Machine-learning estimates, not calculations

With ML-estimated HSE06, we obtain for interstitial K beside Ti at a C site in 4H-SiC (space group P63mc) a binding energy associated with Ti_C(+1) + K_i(+1) → Ti_C–K_i(+2) of 0.13 eV. Calculations on Sc on Ga's site next to Si on In's site in InGaZnO4 (space group P2/m) (an ordered alloy) with ML-predicted HSE06 yield an energy lowering upon pairing, Sc_Ga(0) + Si_In(+1) → Sc_Ga–Si_In(+1) of 0.17 eV. With surrogate HSE06, we obtain for Ta at a site normally held by Al and the Zr-on-Al substitution on neighbouring sites in α-Al2O3 a charge-conserving binding energy for Ta_Al(-2) + Zr_Al(-1) → Ta_Al–Zr_Al(-3) of 1.76 eV. Calculations on a Co atom at an interstitial site beside In replacing a Ga atom in wurtzite GaN with estimated HSE06 yield a complex binding energy for total charge +1 of 0.05 eV. With ML-predicted HSE06, we obtain for the O monovacancy directly beside Be occupying one Si site in α-quartz SiO2 (space group P3221) a binding energy (positive if they attract) (between neutral defects) of 5.35 eV. With ML-estimated HSE06, we obtain for Na on Zn's site next to interstitial Cu in wurtzite ZnO a E_B (neutral) of 3.4 eV. With ML-estimated HSE06, we obtain for S on the O sublattice as a nearest neighbour of substitutional Mo on the La site in hexagonal La2O3 a binding energy for Mo_La(-1) + S_O(0) → Mo_La–S_O(-1) of 1.27 eV. With surrogate HSE06, we obtain for Li in place of one Al atom paired with a N atom at an interstitial site in wurtzite AlN (space group P63mc) a charge-neutral pair binding energy of 3.68 eV. Calculations on Ca on Ga's site next to Si on Ga's site in monoclinic Ga2O3 with ML-predicted HSE06 yield a binding energy associated with Ca_Ga(0) + Si_Ga(+1) → Ca_Ga–Si_Ga(+1) of 0.33 eV. Calculations on one C atom in place of a host Hf atom adjacent to the Se-on-O substitution in polar orthorhombic HfO2 with ML-estimated HSE06 yield a binding energy associated with C_Hf(-5) + Se_O(0) → C_Hf–Se_O(-5) of 2.02 eV. With ML-predicted HSE06, we obtain for the nearest-neighbour configuration of substitutional Si on the Hf site and the F-on-O substitution in HfZrO4 (space group Pc) (an ordered alloy) a binding energy (positive if they attract) (F_O(-1) + Si_Hf(-2) + 2 e⁻ → F_O–Si_Hf(-5)) of 1.11 eV. Calculations on S at a Ge site paired with a Cr atom at an interstitial site in diamond-cubic Ge (space group Fd-3m) with ML-HSE06 yield a binding energy with the Fermi level at mid-gap of 1.19 eV. With ML-HSE06, we obtain for a complex of Mg at a Si site and Se replacing a N atom in orthorhombic Si2N2O a binding energy for E_F pinned at mid-gap of 2.15 eV. Calculations on the first-neighbour pair formed by the Mo_S substitutional defect and one Be atom in an interstitial position in 2H-MoS2 (space group P63/mmc) with surrogate HSE06 yield a defect-pair binding energy for Mo_S(0) + Be_i(0) → Mo_S–Be_i(0) of 0.47 eV.